According to ML-DFT-r2SCAN, Mg2ZnTiO6 (R3) has a bulk elastic modulus of 157 GPa.
At the ML-HSE06 + spin-orbit coupling level, the ZnSe/Zn₀.₃₁₂₅Cd₀.₆₈₇₅S₀.₇₅Se₀.₂₅ heterojunction (substrate: AlAs(001)) (remark: this method failed a lab check) shows a CBO (second layer relative to the first layer) of -0.6 eV.
At the ML model of a dielectric-dependent hybrid + spin-orbit coupling level, the SrTi₀.₅Zr₀.₅O₃/PbZrO₃ heterojunction (substrate: NdScO₃(001)) (remark: this method failed a lab check) shows a VBO (first layer relative to the second layer) of -1.0 eV.
According to ML-r²SCAN with HSE06's shift, non-crystalline Si₂₁.₁Al₈.₆La₆.₁O₆₄.₂ (remark: a learned potential made the glass; this method failed a lab check) has an estimated E_Tauc of 6.6 eV.
At the ML-DFT-r2SCAN level, Sc₄Ni₂CuZn (Cmmm) shows an estimated energy band gap of 0.0 eV.
According to ML-r²SCAN+rVV10, Rb₂NaTlCl₆ (Fm-3m) has a heat of formation of -1.8 eV atom⁻¹.
According to ML-DFT-r2SCAN, the (10-17) surface of Ca4GdBi7 (R-3m) has a surface energy of 0.5 J m⁻².
According to ML-r²SCAN with HSE06 band edges, a HfAl₃/GaN(000-1) Schottky contact (remark: this method failed a lab check) has an n-type Schottky barrier of 0.5 eV.